Estimates for ideal, clean interfaces

ML-r2SCAN+rVV10 gives the cubic BaO(100)/cubic ZrO2(110) interface an ideal work of separation (W_sep) of 1.44 J/m^2. ML-r2SCAN+rVV10 gives the cubic LaMg(111)/hexagonal Ta2AlC(0001) interface an ideal work of separation (W_sep) of 2.86 J/m^2. ML-r2SCAN+rVV10 gives the orthorhombic IrSi(101)/trigonal La2O2S(01-11) interface (remark: this method failed a lab check: work of separation) an ideal work of separation (W_sep) of 1.06 J/m^2. ML-r2SCAN+rVV10 gives the cubic LuS(100)/cubic TaC(100) interface an ideal work of separation (W_sep) of 1.4 J/m^2. ML-r2SCAN+rVV10 predicts that the hexagonal Pd2Si(10-10)/bcc Mo(110) interface has an ideal work of separation (W_sep) of 4.27 J/m^2. ML-r2SCAN+rVV10 predicts that the hexagonal NbSi2(10-10)/orthorhombic Sb2Se3(100) interface (remark: this method failed a lab check: work of separation) has an ideal work of separation (W_sep) of 1.6 J/m^2. ML-r2SCAN+rVV10 gives the anti-ThCr2Si2-type La2BiO2(101)/tetragonal LaOCl(001) interface (remark: this method failed a lab check: work of separation) an ideal work of separation (W_sep) of 0.45 J/m^2. ML-r2SCAN+rVV10 gives Pm-3m PaIr3(100) on F-43m NiMnSb(110) an ideal work of separation (W_sep) of 3.95 J/m^2. ML-r2SCAN+rVV10 gives the C49 ZrSi2(021)/rhombohedral Sb2TeSe2(0001) interface (remark: this method failed a lab check: work of separation) an ideal work of separation (W_sep) of 0.48 J/m^2. ML-r2SCAN+rVV10 predicts that the marcasite-type CuSe2(010)/C49 ZrSi2(021) interface has an ideal work of separation (W_sep) of 1.17 J/m^2. ML-r2SCAN+rVV10 gives Fm-3m Ag(111) on Fm-3m Cu(100) an ideal work of separation (W_sep) of 2.79 J/m^2. ML-r2SCAN+rVV10 gives Pm-3m TmAu(100) on Pnma Sr2Si(100) (remark: this method failed a lab check: work of separation) an ideal work of separation (W_sep) of 1.62 J/m^2.